amorphous 53HfO2-47WO3 (mol%) by ML-r2SCAN with HSE06's shift (remark: a learned potential made the glass; this method failed a lab check) -> predicted Tauc gap 4.18 eV
Mo in Co at 750 K by ML-r²SCAN -> free energy of segregation to grain boundaries -0.28 eV